{"formula": "LuAc₃Na₃RbTe₈", "sg": "C2", "case": "300 K", "xc": "ML-r2SCAN+rVV10", "percentage of κ_lat carried by phonon coherences": 12.8}